| formula | symmetry | case | method | remark | result |
|---|---|---|---|---|---|
| trigonal AlFe2Si2 | P-3m1, #164 | (0001) face | ML-RPBE | - | adsorption energy of N by RPBE -0.03 eV |
| rhombohedral Zn2Ce3 | R-3, #148 | neutral missing Zn atom, Zn-rich conditions | ML-r²SCAN | - | formation energy 1.19 eV |
| trigonal Zn2RuRe2P3 | P3m1, #156 | - | ML-r2SCAN+rVV10 | - | plasma frequency 3.55 eV |
| orthorhombic Na6SbAsO6 | Fmm2, #42 | - | ML-r2SCAN and HSE06 | - | static dielectric constant 7.9 |
| amorphous C21Si51H28 at 2.802 g/cm³ | - | - | ML-r²SCAN | a learned potential made the glass | static dielectric constant 14.5 |
| Er5Si3 on Si(110), with segregated Sn | - | - | ML-r²SCAN | - | interface energy 0.50 J/m² |
| Ge45Se29Te26 glass | - | - | ML-r2SCAN+D3 | a learned potential made the glass | formation energy -0.05 eV/atom |
| indium(101)/SnO2-terminated barium stannate (001) (cubic perovskite structure) | - | - | ML-r2SCAN+rVV10 with HSE06 band edges | - | electron barrier -0.30 eV |
| monoclinic Os3O4 | P21/c, #14 | - | ML-r²SCAN | - | shear modulus 113 GPa |
| orthorhombic NiCu2Al2Y7Ge4 | Pmm2, #25 | - | ML-PBEsol | - | resistivity at 300 K 73 μΩ cm |
| orthorhombic SnRhF7 | C2221, #20 | interstitial F, at the chemical potential limit most favorable to the defect | ML-r2SCAN with HSE06 band edges | further charges may be stable | formation energy with Fermi level in mid gap 1.99 eV |
| monoclinic indium antimonate | P21/c, #14 | substitutional Nb impurity at the In site | ML-HSE06 | further charges may be stable | transition level above valence band (0/-1) 3.26 eV |